Surrogate-model predictions

zinc-blende CdTe, Ti_Cd bound to a nearest-neighbour Cd vacancy with charge -2; ML-estimated r2SCAN; migration barrier: 1.3 eV
monoclinic ZrO2, Ba at a site normally held by Zr next to one Al atom in place of a host Zr atom; estimated HSE06 (remark: shallow levels aren't counted); depth of the -1/-3 level below the CBM: 2.96 eV
θ-Al2O3, Sn_Al-Zn_Al complex; ML-predicted HSE06 (remark: shallow levels aren't counted); +1/0 level relative to the VBM: 0.45 eV
bixbyite Y2O3, Cu at an interstitial site next to an interstitial O atom; ML-predicted HSE06; fixed-charge binding energy (q = +3): -0.04 eV
polar orthorhombic HfO2, Y-on-Hf substitution in the first coordination shell of the As-on-O substitution; surrogate HSE06 (remark: shallow levels aren't counted); transition level above valence band (+2/0): 2.32 eV
orthorhombic Si2N2O, Ti on interstitial sites with charge +4; surrogate r2SCAN; diffusion barrier: 1.25 eV
3C-SiC (F-43m), P_C-V_Si pair; ML-estimated HSE06 (remark: shallow levels aren't counted); transition level above valence band (0/-1): 1.8 eV
hexagonal La2O3, interstitial H atom next to the Co interstitial; ML-HSE06; E_B (neutral): 2.81 eV
β-Ga2O3, C on Ga's site next to interstitial O; ML-estimated HSE06; equilibrium binding energy at mid-gap: 1.15 eV
HfZrO4 (Pc), nearest-neighbor pair of tantalum on the zirconium site and gallium replacing an oxygen atom, an ordered alloy; estimated HSE06 (remark: shallow levels aren't counted); transition level above valence band (+4/+2): 2.58 eV
zinc-blende GaAs, single Hf atom replacing Ga next to Nb on the Ga sublattice; ML-HSE06; energy lowering upon pairing, Hf_Ga(+1) + Nb_Ga(0) → Hf_Ga–Nb_Ga(+1): 0.17 eV
α-quartz SiO2 (P3221), B atom occupying a Si site beside an As_Si substitution; estimated HSE06; binding energy (positive if they attract) (between neutral defects): 3.99 eV
TaC (Fm-3m), interstitially diffusing F, rock-salt; estimated r2SCAN; migration barrier: 1.27 eV
AlAs, interstitially diffusing P [0], zinc-blende; surrogate HSE06; migration barrier: 1.07 eV
h-BN, complex of substitutional germanium on the boron sublattice and niobium in place of one boron atom; estimated HSE06; binding energy (positive if they attract) (Ge_B(+1) + Nb_B(+2) → Ge_B–Nb_B(+3)): -1.47 eV
zinc-blende InP, one B atom in place of a host In atom next to the Cl-on-P substitution; ML-estimated HSE06 (remark: shallow levels aren't counted); ε(+2/0) measured down from the conduction band edge: 0.3 eV